Output of a DFT surrogate for materials that may not exist.

ML-DFT-HSE06 gives the terbium oxide Tb7O12 [R-3, No. 148] (remark: 4f levels left out) an estimated band gap of 0.13 eV. ML-DFT-r2SCAN gives the (100) surface of CdZnGa4S8 [P-4] an IP of 6.52 eV.